Approximate values from a learned model for real and hypothetical materials (not first-principles results):

When Y₂PdBi₂ (P6₃mc) is calculated with ML-r2SCAN+rVV10, the shear modulus is 35 GPa.
We ran ML-DFT-r2SCAN on Zn₄Ag₂MoO₁₀ (Cmcm) and found that its electronic permittivity by r2SCAN is 5.8.